Estimates, from a fitted model

Columns: ML-estimated formation enthalpy [eV atom⁻¹]; ML-estimated incompressibility [GPa]
Au0.8B0.2CoO2.982 = -0.97 125
MnBi3O8 = -1.32 98
RbIBr₂ = -1.12 9.5
Tl3AuSe2 = -0.30 23.5
YbPrAs2 = -1.51 81
europium tantalum oxide (EuTaO₄) = -3.44 170
CaCrSn2Te3O12 = -1.76 66
Mn-Mg-Pd compound Mn₂.₈₅Mg₀.₁₅Pd₂ (P4/mmm, No. 123) = -0.32 109
platinum oxide (PtO₄) = -0.24 55
Nb-Pt compound NbPt₅ = -0.43 262
YbPb2O2F3 = -2.77 68
MgTe₀.₂₉S₀.₇₁ = -1.51 54
MgBiSbS₄ = -0.67 35.6
Zr-Fe compound ZrFe = -0.19 137
strontium cobalt niobium oxide (Sr₂CoNbO₆) = -2.81 164
Li2Pr2H4P2O5 = -2.02 46.7